# Neural-network predictions for known or invented materials (not simulated directly)

Crystal & Symmetry & System & Method & Remark & Result \\
\hline
Al$_2$AgLiS$_4$ & Pc & S monovacancy, under the most favorable growth conditions for the defect & ML-r2SCAN with HSE06 band edges & further charges may be stable & formation energy with the Fermi level at midgap 2.43 eV \\
AsSF & P2$_1$/m & O incorporated on the F sublattice, under the most favorable growth conditions for the defect & ML-r2SCAN+rVV10 with HSE06 band edges & further charges may be stable & formation energy with the Fermi level at midgap 0.47 eV \\
potassium carbonate & C2/c & Na incorporated on the K sublattice, under the most favorable growth conditions for the defect & ML-r2SCAN with HSE06 band edges & further charges may be stable & formation energy with the Fermi level at midgap -0.05 eV \\
Ag2CdSnSeS3 & Cm & Al on Sn's site, in the growth that favours it most & ML-r2SCAN+rVV10 with HSE06 band edges & further charges may be stable & formation energy with the Fermi level at midgap 0.60 eV \\
TeNb$_2$O$_6$ & C2/c & W incorporated on the Nb sublattice, under the most favorable growth conditions for the defect & ML-r2SCAN with HSE06 band edges & further charges may be stable & formation energy with the Fermi level at midgap -0.34 eV \\
barium oxide & Fm$\bar{3}$m & F incorporated on the O sublattice, under the most favorable growth conditions for the defect & ML-r2SCAN with HSE06 band edges & further charges may be stable & formation energy with the Fermi level at midgap -1.43 eV \\
HfRa$_3$F$_{10}$ & Cmcm & Ce incorporated on the Hf sublattice, under the most favorable growth conditions for the defect & ML-r2SCAN with HSE06 band edges & further charges may be stable & formation energy with the Fermi level at midgap 0.32 eV \\
InNaSb$_3$As & Pnma & As monovacancy, under the most favorable growth conditions for the defect & ML-r2SCAN with HSE06 band edges & further charges may be stable & formation energy with the Fermi level at midgap 1.25 eV \\
zinc pyrovanadate & C2/c & Li incorporated on the Zn sublattice, under the most favorable growth conditions for the defect & ML-r2SCAN with HSE06 band edges & further charges may be stable & formation energy with the Fermi level at midgap 0.72 eV \\
cobalt antimony sulfide & P2$_1$3 & Co monovacancy, under the most favorable growth conditions for the defect & ML-r2SCAN+rVV10 with HSE06 band edges & further charges may be stable & formation energy with the Fermi level at midgap 2.00 eV \\
silver chromium diselenide & R$\bar{3}$m & Cr monovacancy, under the most favorable growth conditions for the defect & ML-r2SCAN+rVV10 with HSE06 band edges & further charges may be stable & formation energy with the Fermi level at midgap 1.37 eV \\
Ga$_2$Ca$_5$As$_6$ & Pbam & Mo incorporated on the As sublattice, under the most favorable growth conditions for the defect & ML-r2SCAN with HSE06 band edges & further charges may be stable & formation energy with the Fermi level at midgap 3.34 eV \\
strontium oxide & Fm$\bar{3}$m & O interstitial, under the most favorable growth conditions for the defect & ML-r2SCAN with HSE06 band edges & further charges may be stable & formation energy with the Fermi level at midgap 1.77 eV \\
Ba3CdS4 & I-42m & Cd vacancy, in the growth that favours it most & ML-r2SCAN+rVV10 with HSE06 band edges & further charges may be stable & formation energy with the Fermi level at midgap 1.30 eV \\
Zn$_7$CdSe$_8$ & F$\bar{4}$3m & H interstitial defect, under the most favorable growth conditions for the defect & ML-r2SCAN with HSE06 band edges & further charges may be stable & formation energy with the Fermi level at midgap 1.86 eV \\
Ca$_4$Li$_2$SiTe$_3$ & Pmmn & Si monovacancy, under the most favorable growth conditions for the defect & ML-r2SCAN with HSE06 band edges & further charges may be stable & formation energy with the Fermi level at midgap 0.85 eV \\
BeCdSe$_2$ & Pmn2$_1$ & Cd interstitial, under the most favorable growth conditions for the defect & ML-r2SCAN+rVV10 with HSE06 band edges & further charges may be stable & formation energy with the Fermi level at midgap 2.39 eV \\
smirnite (Bi$_2$O$_5$Te) & - & F interstitial defect, under the most favorable growth conditions for the defect & ML-r2SCAN+rVV10 with HSE06 band edges & further charges may be stable & formation energy with the Fermi level at midgap 0.74 eV \\
Al4B6O15 & R3 & interstitial Cu & an ML model of the study of a defect (r2SCAN, against HSE06's band edges) & further charges may be stable & defect formation energy (DFE) with E$_F$ at the center of the band gap, under defect-favoring growth conditions 2.60 eV \\
Sr3WO6 & R-3 & La on Sr's site, in the growth that favours it most & ML-r2SCAN with HSE06 band edges & further charges may be stable & formation energy with the Fermi level at midgap -0.97 eV \\
C19H10O3 & P-1 & N on O's site, in the growth that favours it most & ML-r2SCAN with HSE06 band edges & further charges may be stable & formation energy with the Fermi level at midgap 1.48 eV \\
Bi$_3$SbTe$_6$ & P2$_1$/m & H interstitial defect & an ML model of the study of a defect (r2SCAN+rVV10, against HSE06's band edges) & further charges may be stable & defect formation energy (DFE) with E$_F$ at the center of the band gap, under defect-favoring growth conditions 1.28 eV \\
Tb$_4$N$_2$Se$_3$ & C2/m & H interstitial defect, under the most favorable growth conditions for the defect & ML-r2SCAN with HSE06 band edges & further charges may be stable & formation energy with the Fermi level at midgap 0.24 eV \\
barium gallate & C2/m & F incorporated on the O sublattice, under the most favorable growth conditions for the defect & ML-r2SCAN+rVV10 with HSE06 band edges & further charges may be stable & formation energy with the Fermi level at midgap 0.03 eV \\
Be3Zn2Bi10O20 & C2221 & Mg on Bi's site, in the growth that favours it most & ML-r2SCAN+rVV10 with HSE06 band edges & further charges may be stable & formation energy with the Fermi level at midgap 0.96 eV \\
In$_2$Ba$_4$Te$_2$Se$_5$ & P4/mbm & Mg incorporated on the In sublattice & an ML model of the study of a defect (r2SCAN+rVV10, against HSE06's band edges) & further charges may be stable & defect formation energy (DFE) with E$_F$ at the center of the band gap, under defect-favoring growth conditions -0.09 eV \\
GeTiTe$_4$ & P2$_1$2$_1$2 & F interstitial defect & an ML model of the study of a defect (r2SCAN, against HSE06's band edges) & further charges may be stable & defect formation energy (DFE) with E$_F$ at the center of the band gap, under defect-favoring growth conditions 1.28 eV \\
La$_2$CaF$_8$ & C2/c & Pd incorporated on the La sublattice & an ML model of the study of a defect (r2SCAN, against HSE06's band edges, with one trapped carrier's self-interaction removed) & further charges may be stable & defect formation energy (DFE) with E$_F$ at the center of the band gap, under defect-favoring growth conditions 0.95 eV \\
AlNaSeS & Cc & Se monovacancy, under the most favorable growth conditions for the defect & ML-r2SCAN with HSE06 band edges & further charges may be stable & formation energy with the Fermi level at midgap 1.65 eV \\
SrSiS3 & P-1 & Si vacancy, in the growth that favours it most & ML-r2SCAN with HSE06 band edges & further charges may be stable & formation energy with the Fermi level at midgap 1.28 eV \\
WVAgO$_6$ & P$\bar{1}$ & Er incorporated on the Ag sublattice, under the most favorable growth conditions for the defect & ML-r2SCAN with HSE06 band edges & further charges may be stable & formation energy with the Fermi level at midgap 0.73 eV \\
Ga$_2$InScS$_6$ & P3$_1$ & S monovacancy, under the most favorable growth conditions for the defect & ML-r2SCAN with HSE06 band edges & further charges may be stable & formation energy with the Fermi level at midgap 1.41 eV \\